Values estimated by a neural network for known or invented materials (not simulated directly):

Calculations on Y on Ag's site in AgCuZnSnTe4 (space group I-4) with ML-r2SCAN+rVV10 with HSE06 band edges (remark: further charges may be stable) yield a transition level above valence band (+1/0) of 0.4 eV.

With ML-DFT-HSE06, we obtain for V_N in AlSr₆N₅ (space group P6₃/mcm) (remark: further charges may be stable) a transition level above valence band (+1/0) of 1.5 eV.

With ML-DD-RSH-CAM, we obtain for Zr_In in WIn₆O₁₂ (space group R3̄) (remark: further charges may be stable) a transition level above valence band (+1/0) of 4.5 eV.

With ML-DD-RSH-CAM, we obtain for V_Se in Sc₂Te₂Se (space group P6₃/mmc) (remark: further charges may be stable) a transition level above valence band (+1/0) of 0.8 eV.